- Na2ZnSnSe4 (space group I-42m), H at an interstitial site (H_i), growth conditions giving the lowest defect formation energy: ML-r2SCAN with HSE06 band edges (remark: further charges may be stable) formation energy with Fermi level in mid gap 1.34 eV
- Ca2SnGeS4 (space group P31), Ge vacancy (V_Ge), growth conditions giving the lowest defect formation energy: ML-r2SCAN+rVV10 with HSE06 band edges (remark: further charges may be stable) formation energy with Fermi level in mid gap 0.18 eV
- LiGaTeS (space group R3), La on Li's site, in the growth that favours it most: ML-r2SCAN with HSE06 band edges (remark: further charges may be stable) formation energy with Fermi level in mid gap 2.31 eV
- Al2AsP (space group P-4m2), As on P's site, in the growth that favours it most: ML-r2SCAN+rVV10 with HSE06 band edges (remark: further charges may be stable) formation energy with Fermi level in mid gap -0.02 eV